Neither calculated nor measured, every value below is a machine-learned model's estimate of what the named method would find. Some random noise has been added.

Note that the ML-predicted HSE06 hybrid DFT association energy for neutral defects (isolated defects minus complex) for As on W's site next to N on S's site in 2H-WS2 (P63/mmc) is about 0.7 eV.
The predicted binding energy (positive if they attract) (between neutral defects) for O at an interstitial site next to a substitutional Y atom in elemental silicon (Si), using ML-predicted HSE06 hybrid DFT, is 1.2 eV.
The ML-predicted HSE06 hybrid DFT number for the pair binding energy (isolated defects minus complex) for neutral defects of the Nb-H pair (Nb_i–H_i) in zinc-blende ZnS is 2.2 eV.
With exchange and correlation described by ML-predicted r2SCAN meta-GGA, the segregation energy per dopant atom for nitrogen on a host lattice site where Zr2Rh meets Ge(111) (remark: an idealized interface) is -3.0 eV.
Question: For Be replacing Si complexed with a Si monovacancy in zinc-blende Si0.5Ge0.5 (an ordered alloy), what is the binding energy (positive if they attract) (between neutral defects) in ML-predicted HSE06 hybrid DFT? Answer: 0.9 eV.
Estimated segregation energy (dopant energy at the best interface site minus that inside the semiconductor) for the Pb/Si(111) heterointerface hosting a single beryllium atom replacing Si (remark: an idealized interface) (ML-predicted r2SCAN meta-GGA): about -0.7 eV.
This section concerns the Nb(110)/NaCl(110) interface with 0.35 ML of zirconium (remark: this method failed a lab check: a work of adhesion's change between two substrates), whose interfacial work of separation in ML-predicted r2SCAN+rVV10 is about 0.9 J m⁻².
If you need the binding energy of the complex for neutral defects (isolated defects minus complex) for Mo on Si's site next to interstitial Fe in diamond cubic Si (Fd-3m), ML-predicted HSE06 hybrid DFT gives 1.9 eV.
The relaxed interfacial work of separation obtained with ML-predicted r2SCAN+rVV10 for Ta2O5(111) covered first with 3.0e14 zirconium atoms per square centimetre and then with In(101) (remark: this method failed a lab check: a work of adhesion's change between two substrates) is 1.2 J m⁻².
